Calculated results with some random noise added

- wurtzite GaN (P63mc), Sc on Ga's site next to interstitial F: approximate HSE06 hybrid DFT (remark: Sc_Ga–F_i can rearrange into a lower defect; F_i can rearrange into a lower defect) binding energy (positive if they attract) (between neutral defects) 0.67 eV
- o-hafnia (#29), Zr_Hf–Zr_Hf complex: approximate HSE06 hybrid DFT binding energy (positive if they attract) (Fermi level at the host's own trapped hole's level) -0.16 eV